According to ML-r²SCAN+rVV10, amorphous Nb0.52Hf0.48O2.26 (remark: a learned potential made the glass) has a ⟨CN_cation⟩ of 6.04.

At the ML-r²SCAN+rVV10 level, amorphous Zr0.51Sr0.49O1.51 (remark: a learned potential made the glass) shows a ⟨CN_cation⟩ of 6.18.

According to ML-r²SCAN+rVV10, amorphous Hf80Co20 oxynitride with 36% N (remark: a learned potential made the glass) has a ⟨CN_cation⟩ of 5.76.

At the ML-r²SCAN+rVV10 level, amorphous Nb0.52Ti0.48O2.26 (remark: a learned potential made the glass) shows a ⟨CN_cation⟩ of 5.59.

According to ML-r²SCAN+rVV10, amorphous Hf0.38La0.34Ti0.28O1.83 (remark: a learned potential made the glass) has a ⟨CN_cation⟩ of 6.43.

According to ML-r²SCAN+rVV10, amorphous Si75Ni16W9 oxynitride with 59% N (remark: a learned potential made the glass) has a ⟨CN_cation⟩ of 4.22.

At the ML-r²SCAN+rVV10 level, amorphous Si71Ni29 oxynitride with 19% N (remark: a learned potential made the glass) shows a ⟨CN_cation⟩ of 4.11.

According to ML-r²SCAN+rVV10, amorphous Ta0.62Nb0.18Al0.16Hf0.04O2.32 (remark: a learned potential made the glass) has a ⟨CN_cation⟩ of 5.44.

According to ML-r²SCAN+rVV10, amorphous yttrium bismuth oxynitride (Bi/(Y+Bi) = 0.5, N/(N+O) = 0.18) (remark: a learned potential made the glass) has a ⟨CN_cation⟩ of 5.24.

According to ML-r²SCAN+rVV10, amorphous Hf0.42Al0.3La0.28O1.71 (remark: a learned potential made the glass) has a ⟨CN_cation⟩ of 5.98.

According to ML-r²SCAN+rVV10, non-crystalline (MgO)0.643(In2O3)0.155(SiO2)0.167(Nb2O5)0.036 (remark: a learned potential made the glass) has a ⟨CN_cation⟩ of 4.99.

At the ML-r²SCAN+rVV10 level, amorphous In0.72Zn0.21Sn0.07Ox (remark: a learned potential made the glass) shows a ⟨CN_cation⟩ of 5.37.